Predictions of a model fitted to DFT for materials that may not exist (not simulated directly)

| formula | functional | remark | predicted gap without tail states [eV] |
|---|---|---|---|
| amorphous Se88Si12 | ML-DFT-HSE06 | a learned potential made the glass | 2.39 |